Machine-learned estimates follow: all values approximate what the named method would give, and none is a calculation or measurement. Some random noise has been added.

With exchange and correlation described by ML-predicted DFT-HSE06, the complex binding energy for neutral defects (energy released on pairing) for a Te–Pt defect pair (Te_O–Pt_In) in InGaZnO4 (IGZO) (P2/m, no. 10, compositionally ordered alloy) is 0.9 eV.
ML-predicted DFT-HSE06 | a defect pair in single-layer WS₂ with one As atom in place of a host S atom next to substitutional Bi on the W site | association energy (energy released on pairing, with all species neutral) | 1.1 eV
Entry for Re_Zn-C_i in zinc blende ZnSe (#216): ML-predicted DFT-HSE06 E_bind (neutral pair from neutral constituents, energy cost of separating the pair) = 4.5 eV.
[ML-predicted DFT-HSE06] The binding energy (neutral pair from neutral constituents, isolated defects minus complex) for a Li–Ru defect pair (Li_{i}–Ru_{Mo}) in 2H-molybdenum disulfide is 1.32 eV.
The ML-predicted DFT-HSE06 functional places the E_bind for neutral defects (positive = bound) for a pair made of a nitrogen dopant on an oxygen site and an oxygen interstitial in zircon-type HfSiO4 at 1.4 eV.
The predicted binding energy of the complex (energy released on pairing) for neutral defects for the complex formed by a substitutional Ti impurity at the In site and vanadium in an interstitial position in CuAu-I ordered In₀.₅Ga₀.₅As (alloy with ordered site occupancy), using ML-predicted DFT-HSE06, is about 1.01 eV.
Turning to the W<sub>i</sub>-Pd<sub>i</sub> complex in cubic cadmium telluride, the ML-predicted DFT-HSE06 binding energy (positive = bound) for neutral defects amounts to 1.95 eV.
Note that the ML-predicted DFT-HSE06 binding energy (positive if bound) for neutral defects for the (Ga_{Si}–Sb_{Zr}) defect complex in zircon-type O4SiZr is 5.30 eV.
For the pairing energy for neutral defects (energy released on pairing) of interstitial N next to interstitial Ta in zinc-blende GaP (F-43m), ML-predicted DFT-HSE06 yields 2.5 eV.
For a system consisting of the vacancy-nitrogen pair (Vac_In–N_i) in CuAu-type In0.5Ga0.5As (ordered alloy phase), the ML-predicted DFT-HSE06 binding energy (positive if they attract) (between neutral defects) is 1.31 eV.
What does ML-predicted DFT-HSE06 give for the binding energy (positive if they attract) (between neutral defects) of the Te-H pair (Te_O–H_i) in α-SnO (P4/nmm, #129)? 0.1 eV.
The association energy for neutral pair from neutral constituents (energy released on pairing) obtained with ML-predicted DFT-HSE06 for interstitial Ta next to interstitial Zn in alpha-SnO (P4/nmm) is about 0.9 eV.
System: the C-Al pair (C_{B}–Al_{i}) in c-BN; functional: ML-predicted DFT-HSE06; binding energy (> 0 is attractive) for neutral pair from neutral constituents: about 1.9 eV.
If ML-predicted DFT-HSE06 is used for the F_i–Mn_i center in zinc-blende InP (F-43m, cubic), the resulting binding energy (positive if they attract) (between neutral defects) is 1.2 eV.
ML-predicted DFT-HSE06 puts the binding energy (positive if they attract) (between neutral defects) for a N–Cu defect pair (N_i–Cu_i) in rutile SnO2 at about 2.63 eV.
The ML-predicted DFT-HSE06 data give the binding energy (neutral defects, energy released on pairing) for the (Ni(i)–W(i)) defect complex in rutile O2Sn (#136) as about 0.26 eV.
Next is the Ta–Li complex (Ta_Si–Liᵢ) in 3C-SiC, where ML-predicted DFT-HSE06 puts the binding energy E_b (neutral pair from neutral constituents, energy released on pairing) at 0.6 eV.
Density functional theory with ML-predicted DFT-HSE06 puts the binding energy (positive if they attract) (between neutral defects) for a Sc–Ni defect pair (Sc_{i}–Ni_{i}) in sinoite (Si2N2O) at 1.7 eV.
